Values estimated by a neural network for possibly hypothetical materials (not simulated directly):

When a neutral O vacancy defect in SrCaLu2O5 (space group P21/m, No. 11) (O-rich) is calculated with ML-r²SCAN+rVV10, the E_form is 7.0 eV. We ran ML-HSE06 with spin–orbit coupling on a Zn0.1875Mg0.8125S0.1875Se0.8125/Mg0.625Zn0.375Se heterostructure, pseudomorphic on AlAs(001) (remark: this method failed a lab check) and found that its valence band offset Ev(Zn0.1875Mg0.8125S0.1875Se0.8125) − Ev(Zn0.375Mg0.625Se) is -0.3 eV. When the (110) surface of Ga5P3O3 (space group Pmm2) (from the bulk band edges) is calculated with ML-HSE06 hybrid DFT, the VBM depth below vacuum is 6.2 eV. When amorphous silicon aluminum strontium oxynitride (Al/(Si+Al+Sr) = 0.32, Sr/(Si+Al+Sr) = 0.24, N/(N+O) = 0.35) is calculated with ML-r2SCAN meta-GGA (remark: a learned potential made the glass), the estimated gap with tail states is 3.2 eV. When Hf2Ta3MnFe4Si7 (space group Pnma, No. 62) is calculated with ML-r2SCAN meta-GGA, the shear modulus G is 115 GPa. When amorphous silicon titanium oxynitride (Ti/(Si+Ti) = 0.09, N/(N+O) = 0.08) is calculated with ML-HSE06 hybrid DFT (remark: a learned potential made the glass), the estimated gap with tail states is 4.0 eV. We ran ML-r2SCAN meta-GGA on WOs7 (space group C2/m, No. 12) and found that its shear modulus G is 249 GPa. We ran ML-r²SCAN+rVV10 on CaIn2Se3S (space group R-3m, No. 166) and found that its estimated energy gap is 1.0 eV. When Cd2In2Te5 (space group P21, No. 4) is calculated with ML-DD-r²SCANH with spin-orbit coupling, the estimated energy gap is 1.6 eV. We ran ML-r²SCAN+U on KCrOF3 (space group Pbam, No. 55) (remark: without LO-TO splitting) and found that its highest-frequency Γ mode without LO–TO splitting is 868 cm-1. When a CaAg2B2(001) slab (space group I4/mmm, No. 139) is calculated with ML-r2SCAN meta-GGA, the vacuum work function is 3.3 eV. When Mg19Al2V6O28 (space group R3, No. 146) is calculated with ML-r²SCAN+U, the shear modulus G is 123 GPa. When interstitial N in C8H12NNaO10 (space group P-1, No. 2) is calculated with ML-r²SCAN with HSE06 band edges (remark: further charges may be stable), the (+/0) level relative to the valence band maximum is 1.3 eV. We ran ML-r²SCAN+rVV10 on amorphous B66Ca22As12 oxynitride with 11% N (remark: a learned potential made the glass) and found that its tensile modulus is 57 GPa. When MgAs2O6 (space group Pmm2, No. 25) is calculated with ML-r2SCAN meta-GGA (remark: without LO-TO splitting), the highest-frequency Γ mode without LO–TO splitting is 838 cm-1. When chromium ditelluride (CrTe2) (space group C2/m, No. 12) is calculated with ML-PBEsol with spin–orbit coupling, the intrinsic resistivity at 300 K is 62 μΩ·cm. We ran ML-r2SCAN meta-GGA on C11H16O6 (space group P42/mmc, No. 131) (at 300 K) and found that its lattice contribution to thermal conductivity in the isotopically pure limit is 1.6 W m-1 K-1. We ran ML-r2SCAN meta-GGA on a Ti12NbSn3(011) slab (space group Pmmm, No. 47) and found that its specific surface energy is 1.8 J/m2. When Ag2YGaTe4 (space group I-4) is calculated with ML-r²SCAN+rVV10 (remark: without LO-TO splitting), the highest-frequency Γ mode without LO–TO splitting is 205 cm-1. When the interface between a-Ta0.6Dy0.4O2.1 and InAlAs2 is calculated with ML-r²SCAN with hybrid band edges (remark: a learned potential made the glass; this method failed a lab check; 4f levels left out), the electron tunneling barrier is 1.3 eV. We ran ML-HSE06 hybrid DFT on a N antisite on the Al site in B3AlN4 (space group Cm, No. 8) (remark: further charges may be stable) and found that its (0/-) level relative to the valence band maximum is 3.1 eV. When RbOH·H2O (space group Cmc21) is calculated with ML-HSE06 hybrid DFT, the optical dielectric constant is 2.2. When a BaPuS3(001) slab (space group Pnma, No. 62) is calculated with ML-r2SCAN meta-GGA, the VBM depth below vacuum is 5.4 eV. We ran ML-r²SCAN+D4 on BiAl2SbO8 (space group Cmmm) and found that its estimated energy gap is 1.0 eV.